BaTe3O7 (space group P1), temp. 300 K by ML-DFT (r2SCAN) -> κL (isotopically pure) 0.8 W/(m K)
RbPb2Br5 (space group I4/mcm), (101) surface plane, from the bulk band edges by ML-hybrid DFT (HSE06) -> IP 7.1 eV
ZnTiO3(0001) (R-3) on Dy2O3(110) (Ia-3) by ML-r²SCAN+rVV10 with HSE06 band edges (remark: 4f levels left out) -> VBO (ZnTiO3 − Dy2O3) -0.5 eV
TlAgCaAs2S5 (space group P-1) by ML-r²SCANh (remark: without LO-TO splitting) -> highest optical phonon frequency at Γ 390 cm-1
LiTeOF5 (space group P1) by ML-r²SCAN+rVV10 -> G 13 GPa
SrCu2S2 (space group I4_1/amd) by ML-PBE0 -> ε∞ 5.1
ordered Sc0.75In0.25N (space group P6_3/mcm), temp. 300 K by ML-DFT (r2SCAN) -> κL (isotopically pure) 12 W/(m K)
Rb2MoS4 (space group Pnma), (100) surface plane, from the bulk band edges by ML-r²SCAN+rVV10 -> IP 5.3 eV
Er3CuAl3Ge2 (space group P-62m) by ML-DFT (r2SCAN) -> enthalpy of formation -0.7 eV/atom
AlAsO4 (space group C222_1), (201) surface plane, from the bulk band edges by ML-DFT (r2SCAN) -> IP 9.2 eV
Mg5CdS6 (space group C2/m), (111) surface plane by ML-DFT (r2SCAN) -> surface energy per unit area 0.6 J/m²
Mg2PbAs2 (space group P4_332), temp. 300 K by ML-r²SCAN+rVV10 -> κL (isotopically pure) 1.5 W/(m K)